{"compound": "rhombohedral Ca3Cd2TeSe4", "space_group": "R3", "method": "ML-r2SCAN+rVV10 and HSE06", "electronic permittivity": 5.2}
{"compound": "Zr2N2Se", "space_group": "P-3m1", "method": "ML-HSE06", "electronic permittivity": 9}
{"compound": "monoclinic Pr(SO4)Cl", "space_group": "P21/c", "method": "ML-r2SCAN", "electronic permittivity by r2SCAN": 3.1}
{"compound": "K2ScSi4O10F", "space_group": "I4/m", "method": "ML-r2SCAN", "electronic permittivity": 2.4}
{"compound": "monoclinic KH3PO3F", "space_group": "P21/c", "method": "ML-HSE06", "electronic permittivity": 2.1}
{"compound": "orthorhombic NaI", "space_group": "Cmcm", "method": "ML-HSE06", "electronic permittivity": 3.2}
{"compound": "Na2Cd2O2S", "space_group": "I-42m", "method": "ML-r2SCAN", "electronic permittivity by r2SCAN": 4.4}
{"compound": "SrC2", "space_group": "Pm-3n", "method": "ML-HSE06", "electronic permittivity": 3.2}
{"compound": "orthorhombic SrGa2Se2S2", "space_group": "Cccm", "method": "ML-HSE06", "electronic permittivity": 5.2}
{"compound": "triclinic V3NiSn7Te2O26", "space_group": "P-1", "method": "ML-r2SCAN", "electronic permittivity": 5.3}
{"compound": "monoclinic PrNbO4", "space_group": "C2/c", "method": "ML-r2SCAN", "electronic permittivity by r2SCAN": 4.4}
{"compound": "Cs20Mg3Al6Si8Te18", "space_group": "I-4", "method": "ML-HSE06", "electronic permittivity": 4.8}